None of the values below was calculated or measured; each is a machine-learned estimate of what the named method would yield. Some random noise has been added.

The interfacial dopant segregation energy obtained with ML-estimated r2SCAN for a single Ti interstitial at the interface that Ge(110) forms with EuSi2 (remark: an idealized interface) is about -2.9 eV.
The segregation energy (energy change on moving the dopant from inside the semiconductor to its most stable interface site) obtained with ML-estimated r2SCAN for substitutional In at the interface between EuSi2 and Si(001) (remark: an idealized interface) is about -1.26 eV.
Modelling substitutional Bi placed at the Pd (fcc)-on-SiGe(001) interface (remark: an idealized interface) with ML-estimated r2SCAN, one finds that the minimum segregation energy (interface minus semiconductor interior, at the most favourable site) is -1.3 eV.
Method: ML-estimated r2SCAN; property: segregation energy (energy change on moving the dopant from inside the semiconductor to its most stable interface site); structure: Sc at an interstitial site placed at the amorphous Lu0.8Ti0.2O1.6-on-Si(001) interface (remark: an idealized interface; a learned potential made the glass); value: -2.1 eV.
Based on ML-estimated r2SCAN, the bulk-to-interface segregation energy for Si on a host lattice site at the interface between V5Si3 and Ge(001) (remark: an idealized interface) is estimated at -0.1 eV.
